Surrogate-model predictions

ML-HSE predicts that Cd on Hf's site next to Si on O's site in monoclinic HfO2 in P21/c has an association energy ($\mathrm{Cd_{Hf}}$ (q = -2) + $\mathrm{Si_{O}}$ (q = 0) ⇌ ($\mathrm{Cd_{Hf}}$-$\mathrm{Si_{O}}$) (q = -2), positive = bound) of 0.93 eV.